titanium aluminide (101) (P4/mmm) with a hafnium(0001) (P6₃/mmc) overlayer | ML-r²SCAN+rVV10 (remark: this method failed a lab check) | work of separation (WoS): 3.9 J/m²
barium stannate (100) (Pm3̄m) with a germanium telluride (110) (Fm3̄m) overlayer, fit 2 | ML-r²SCAN+rVV10 (remark: this method failed a lab check) | work of separation (WoS): 0.9 J/m²
copper indium diselenide (110) (I4̄2d) with an ErMg(100) (Pm3̄m) overlayer | ML-r²SCAN+rVV10 (remark: this method failed a lab check) | work of separation (WoS): 2.8 J/m²
Sr₃GaN₃(0001) (P6₃/m) with a silicon ditelluride (101̄0) (P3̄m1) overlayer | ML-r²SCAN+rVV10 (remark: this method failed a lab check) | work of separation (WoS): 0.7 J/m²
Pnma LaInO3(100) on P63/mmc BN(0001) | ML-r²SCAN+rVV10 (remark: this method failed a lab check) | work of separation (WoS): 0.4 J/m²
ditellurium pentoxide (001) (P2₁) with a lanthanum disilicate (011) (P2₁/c) overlayer | ML-r²SCAN+rVV10 (remark: this method failed a lab check) | work of separation (WoS): 0.9 J/m²
Zr₂Se(010) (Pnnm) with a tin(101) (I4₁/amd) overlayer | ML-r²SCAN+rVV10 (remark: this method failed a lab check) | work of separation (WoS): 2.3 J/m²
hafnium oxide (010) (Pbca) with a hafnium nitride (100) (Fm3̄m) overlayer | ML-r²SCAN+rVV10 (remark: this method failed a lab check) | work of separation (WoS): 2.6 J/m²
Pmn21 Cu2MgSiS4(110) on Pm-3m CuAu3(111) | ML-r²SCAN+rVV10 (remark: this method failed a lab check) | work of separation (WoS): 0.9 J/m²
Fm-3m Al(111) on I-42m Cu2CdGeTe4(110) | ML-r²SCAN+rVV10 (remark: this method failed a lab check) | work of separation (WoS): 1.0 J/m²
tantalum nitride (112̄0) (P6̄m2) with a Zr₂InN(0001) (P6₃/mmc) overlayer | ML-r²SCAN+rVV10 (remark: this method failed a lab check) | work of separation (WoS): 4.5 J/m²
Pnma GeS(100) on Fm-3m K2Te(111), fit 2 | ML-r²SCAN+rVV10 (remark: this method failed a lab check) | work of separation (WoS): 0.2 J/m²